| Crystal | Symmetry | System | Method | Remark | Result |
|---|---|---|---|---|---|
| Ag5Y4Si4S16F | I-4 | - | ML-HSE06 | - | electronic permittivity 5.9 |
| C16H21NO2 | P21 | nitrogen-on-carbon antisite | ML-DD-RSH-CAM | further charges may be stable | transition level above valence band (0/-1) 4.2 eV |
| HoHSe | P-6m2 | holmium-on-hydrogen antisite | ML-r2SCAN+rVV10 with HSE06 band edges | further charges may be stable; 4f levels left out | transition level above valence band (+1/0) 1.9 eV |
| Nb4TaHf | C2/m | - | ML-HSE06 | - | estimated band gap 0.0 eV |
| Ga4ZnAs4S | R3m | carbon on the arsenic site | ML-HSE06 | further charges may be stable | transition level above valence band (0/-1) 0.0 eV |
| BaTaNbO6 | P-1 | (001) surface | ML-r²SCAN | - | surface energy 0.7 J/m2 |
| film of kagome CoSn(10-10) on trigonal ZrS2(0001) | - | - | ML-r2SCAN+rVV10 with HSE06 band edges | this method failed a lab check | electron barrier 0.3 eV |
| Th2Se5 | Pbcn | lanthanum on the thorium site | an ML model of the study of a defect (r2SCAN, against HSE06's band edges) | further charges may be stable | defect's formation energy in mid-gap, under the growth that favours it -0.1 eV |
| VSmSb3 | Pbcm | - | ML-r²SCAN | - | formation energy -0.7 eV/atom |
| film of delafossite PtCoO2(0001) on hexagonal WSe2(0001) | - | - | ML-r2SCAN+rVV10 with HSE06 band edges | this method failed a lab check | electron barrier 0.6 eV |
| amorphous 50Al2O3·38Bi2O3·12La2O3 | - | - | ML-r2SCAN+rVV10 | a learned potential made the glass | density 6.1 g/cm³ |
| La (lanthanum) | P63/mmc | single aluminum impurity atom | ML-r²SCAN | - | heat of solution from its element -0.7 eV |
| CdCu2SiSe2S2 | C2 | migration of the copper interstitial, ion charge: 1, path: the easiest | ML-r2SCAN on a learned potential's paths | - | migration barrier 0.2 eV |
| Be3La9Ge3PO25 | Cmc21 | (010)-oriented surface, from the bulk band edges | ML-HSE06 | - | ionization potential 6.9 eV |
| rhombohedral RbLaS2(10-14) on top of cubic antiperovskite Ca3PN(110) | - | - | ML-r2SCAN+rVV10 | this method failed a lab check | work of separation 0.7 J/m² |
| BiSc3S6 | R3 | - | ML-r²SCAN | - | electron effective mass 1.5 m_e |
| orthorhombic CaSc2O4(101) grown on tetragonal MnF2(100) | - | - | ML-r2SCAN+rVV10 with HSE06 band edges | - | valence offset (film less substrate) -0.3 eV |
| VLaOSe2 | C2/m | (10-1)-oriented surface | ML-r²SCAN | - | surface energy 0.6 J/m2 |
| SiO2/HfO2 (amorphous, oxide dipole layer with Dy/Gd = 50/50) | - | - | ML-r²SCAN | a learned potential made the glass; this method failed a lab check; the HfO2 is largely crystalline | threshold shift -0.42 V |
| Ge3P4 | Fd-3m | - | ML-r²SCAN | without LO-TO splitting | highest zone-center phonon 398 cm-1 |
| Ta6Y2FrSb2PO26 | P-1 | - | ML-HSE06 | - | estimated band gap 4.6 eV |
| HgSiSe3 | Pnma | - | ML-r²SCAN | - | formation energy -0.4 eV/atom |
| stack of two AgCrP2Te6 monolayers | - | - | ML-r2SCAN+rVV10 | this method failed a lab check | work of separation 0.29 J/m² |
| DyTaO4 | I41/amd | - | ML-r²SCAN | - | static dielectric constant 12 |